Surrogate-model predictions

* hafnium zirconium oxide HfZrO4 [#7], defect pair of hafnium-site germanium and a missing hafnium atom, long-range-ordered alloy: ML-HSE06 hybrid DFT E_b (positive = bound) for neutral defects 0.73 eV